Machine-learning estimates, not calculations

formula	functional	remark	work of separation [J/m²]
fcc Au (111)/orthorhombic SrSi6N8 (110)	ML-r2SCAN+rVV10	this method failed a lab check: work of separation	2.02
V (110)/N-terminated tungsten carbide-structured TaN (10−12)	ML-r2SCAN+rVV10	this method has passed no lab check, and failed one on pairs that react	4.43
F-43m VFeSb(110) on P213 ZrOS(110)	ML-r2SCAN+rVV10	-	2.1
hexagonal WB2 (0001)/orthorhombic TiGe2 (010)	ML-r2SCAN+rVV10	-	4.17
P-3m1 NiTe2(0001) on Cmcm ZrSi2(001)	ML-r2SCAN+rVV10	-	1.08
I4/mmm TiH2(112) on R-3c LaAlO3(10-14)	ML-r2SCAN+rVV10	this method failed a lab check: work of separation	1.93
cubic Laves phase PrPt2 (110)/hexagonal HfB2 (10-11)	ML-r2SCAN+rVV10	-	3.43
tetragonal TiAl3 (101)/orthorhombic SrCO3 (101)	ML-r2SCAN+rVV10	this method failed a lab check: work of separation	0.83
tetragonal HfH2 (101)/rhombohedral Ni3Se2 (10-11)	ML-r2SCAN+rVV10	-	1.85
Fd-3m ScNi2(110) on I41md TaP(001)	ML-r2SCAN+rVV10	-	5.06
tetragonal TaTe4 (100)/L12 ScRh3 (111)	ML-r2SCAN+rVV10	-	1.88
tetragonal NbPd3 (101)/trigonal SrMg2N2 (10-11)	ML-r2SCAN+rVV10	this method failed a lab check: work of separation	2.89